Machine-learning estimates, not calculations

P-3m1 PdTe2(0001) on P63/mmc Ti2AlC(0001) | estimated r²SCAN+rVV10 | ideal work of separation 3.12 J m⁻²
Fm-3m NiSi2(110) on Fddd Sc2S3(001) | estimated r²SCAN+rVV10 (remark: this method failed a lab check: work of separation) | ideal work of separation 0.86 J m⁻²